Within ML-HSE06, amorphous Si90Mg10 oxide (remark: a learned potential made the glass) is found to have a predicted gap with tail states of 5.9 eV.
amorphous Sb37Mg33Al25Sr5 oxide was studied in ML-HSE06 (remark: a learned potential made the glass), where its predicted gap with tail states equals 4.2 eV.
Within ML-HSE06, amorphous (SiO₂)₀.₅₉₇(La₂O₃)₀.₂₁₄(Y₂O₃)₀.₀₈₄(SrO)₀.₁₀₄ (remark: a learned potential made the glass) is found to have a predicted gap with tail states of 5.7 eV.
Within ML-r2SCAN, amorphous (SiO₂)₀.₉₂₅(Y₂O₃)₀.₀₇₅ (remark: a learned potential made the glass) is found to have a predicted gap with tail states of 4.9 eV.
Within ML-r2SCAN, amorphous (SiO₂)₀.₇₅₈(Ta₂O₅)₀.₁₇₄(Al₂O₃)₀.₀₆₈ (remark: a learned potential made the glass) is found to have a predicted gap with tail states of 3.9 eV.
Within ML-r2SCAN, amorphous La₀.₅₇Si₀.₄₃O₁.₀₄₄N₀.₄₄₇ (remark: a learned potential made the glass) is found to have a predicted gap with tail states of 3.1 eV.
Within ML-r2SCAN, amorphous (Al₂O₃)₀.₃₂₅(SiO₂)₀.₅₈₃(TiO₂)₀.₀₉₃ (remark: a learned potential made the glass) is found to have a predicted gap with tail states of 3.2 eV.
amorphous Si56Al44 oxynitride with 24% N was studied in ML-r2SCAN (remark: a learned potential made the glass), where its predicted gap with tail states equals 3.7 eV.
Within ML-HSE06, amorphous Mg₀.₆₅Si₀.₃₅O₁.₀₅N₀.₂ (remark: a learned potential made the glass) is found to have a predicted gap with tail states of 4.2 eV.
amorphous Ge₃Si₁₂Se₇₈S₇ (at.%) was studied in ML-r²SCAN+D3 (remark: a learned potential made the glass), where its predicted gap without tail states equals 1.8 eV.
Within ML-r2SCAN, amorphous (SiO₂)₀.₆₆₇(La₂O₃)₀.₂₇₃(Al₂O₃)₀.₀₆ (remark: a learned potential made the glass) is found to have a predicted gap with tail states of 4.5 eV.
amorphous As24Sb9Ga16Se51 was studied in ML-r²SCAN+D3 (remark: a learned potential made the glass), where its predicted gap without tail states equals 1.6 eV.
Within ML-r2SCAN, amorphous (SiO₂)₀.₇₆₄(Al₂O₃)₀.₁₂₄(TiO₂)₀.₁₁₂ (remark: a learned potential made the glass) is found to have a predicted gap with tail states of 3.3 eV.
amorphous Si₁₁Sb₁₀Se₆₄S₁₅ (at.%) was studied in ML-HSE06 (remark: a learned potential made the glass), where its predicted gap without tail states equals 2.1 eV.
Within ML-r2SCAN, amorphous Al68Mg17As15 oxide (remark: a learned potential made the glass) is found to have a predicted gap with tail states of 3.7 eV.
Within ML-HSE06, amorphous (SrO)₀.₅₃(SiO₂)₀.₄₂(TiO₂)₀.₀₅ (remark: a learned potential made the glass) is found to have a predicted gap with tail states of 5.0 eV.
Within ML-r2SCAN, a-SiO2-Y2O3-TiO2 (molar ratio 94.4:2.6:3.1) (remark: a learned potential made the glass) is found to have a predicted gap with tail states of 4.2 eV.
Within ML-HSE06, amorphous (Ta₂O₅)₀.₄₄(La₂O₃)₀.₃₃(Al₂O₃)₀.₂₃ (remark: a learned potential made the glass) is found to have a predicted gap with tail states of 5.1 eV.
Within ML-r2SCAN, amorphous (SiO₂)₀.₅₃₃(Y₂O₃)₀.₁₈(Sc₂O₃)₀.₁₅₃(TiO₂)₀.₁₃₃ (remark: a learned potential made the glass) is found to have a predicted gap with tail states of 3.5 eV.
Within ML-HSE06, amorphous (Al₂O₃)₀.₂₉₉(MgO)₀.₅₈₄(SiO₂)₀.₁₁₇ (remark: a learned potential made the glass) is found to have a predicted gap with tail states of 4.9 eV.
amorphous Ga₁₂Ge₁₃As₃₀Te₃₉Se₆ (at.%) was studied in ML-HSE06 (remark: a learned potential made the glass), where its predicted gap without tail states equals 1.5 eV.
Within ML-r²SCAN+D3, amorphous Ga₂₇Ge₂₁S₅₂ (at.%) (remark: a learned potential made the glass) is found to have a predicted gap without tail states of 2.0 eV.
amorphous (Y₂O₃)₀.₂₉₉(GeO₂)₀.₅₄(Sc₂O₃)₀.₁₂₄(Al₂O₃)₀.₀₃₆ was studied in ML-HSE06 (remark: a learned potential made the glass), where its predicted gap with tail states equals 5.0 eV.
Within ML-r2SCAN, amorphous (MgO)₀.₆₀₁(SiO₂)₀.₃₆₃(Al₂O₃)₀.₀₃₆ (remark: a learned potential made the glass) is found to have a predicted gap with tail states of 4.1 eV.
a-Al14.7Ta13.4Si4.1Sr2.1O65.8 was studied in ML-r2SCAN (remark: a learned potential made the glass), where its predicted gap with tail states equals 3.9 eV.
amorphous Si₉Te₁₀S₈₁ (at.%) was studied in ML-r²SCAN+D3 (remark: a learned potential made the glass), where its predicted gap without tail states equals 1.9 eV.
amorphous Ga20Ge6Se52Te22 was studied in ML-HSE06 (remark: a learned potential made the glass), where its predicted gap without tail states equals 1.7 eV.
Within ML-r²SCAN+D3, amorphous Ge₅₅As₉Sb₁₇Te₁₉ (at.%) (remark: a learned potential made the glass) is found to have a predicted gap without tail states of 1.1 eV.
amorphous Si89La11 oxynitride with 16% N was studied in ML-r2SCAN (remark: a learned potential made the glass), where its predicted gap with tail states equals 3.6 eV.
Within ML-r2SCAN, amorphous Sb90La10 oxynitride with 14% N (remark: a learned potential made the glass) is found to have a predicted gap with tail states of 2.3 eV.
amorphous (SiO₂)₀.₇₃₄(Al₂O₃)₀.₂₀₃(Sc₂O₃)₀.₀₆₃ was studied in ML-HSE06 (remark: a learned potential made the glass), where its predicted gap with tail states equals 5.7 eV.
Within ML-r2SCAN, amorphous Si₀.₅₂La₀.₄₈O₁.₀₃₂N₀.₄₈₆ (remark: a learned potential made the glass) is found to have a predicted gap with tail states of 3.2 eV.